Wherever a method is named below, the value is a machine-learned estimate of what it would give, not a calculation or measurement. Some random noise has been added.

Checked the ML-predicted r2SCAN interface segregation energy (lowest-energy interface site minus semiconductor bulk site) for the vanadium interstitial at the interface of BaGe6 on Si(001) (remark: an idealized interface) and got -1.53 eV.
Next is Al on the Si sublattice at the interface of Si(111) with an overlayer of Pt2Ge (remark: an idealized interface), where ML-predicted r2SCAN puts the interfacial dopant segregation energy at -1.5 eV.
In the case of an interstitial W atom at the plane of contact between YGe and SiGe(001) (remark: an idealized interface), the interface segregation energy from ML-predicted r2SCAN is -2.25 eV.
For a system consisting of alpha-FeSi2 on Si(001) with an extra vanadium atom between lattice sites at the interface (remark: an idealized interface), the ML-predicted r2SCAN solute segregation energy (energy with the dopant at its preferred interface site less that with it in the semiconductor) is -1.6 eV.
